Estimates, from a fitted model

For each compound: ML-estimated elastic modulus E [GPa]; ML-estimated melting point [K]
Si2V2O is 226 1900
Hf0.76Nb0.24B2 is 546 3500
Hf0.7Nb0.3B2 is 556 3600
Na3Gd2IO4 is 78 1700
TiZrPN is 285 2400
NaFe0.46Cu0.54As is 56 1000
Sn3Co5 is 180 1300
Cu3Ti5Li2SrO15 is 232 1700
Mn0.33Pt0.67 is 242 1900
NiTm2Ge2 is 143 1700
MgB1.97C0.03 is 278 2000
CaLa is 30.5 1200
AgS0.9Se0.1 is 31.7 880
Ti3Si0.31Ge0.69C2 is 317 2500
Gd2H5P3O10 is 71 1000
TaMoO5 is 96 1600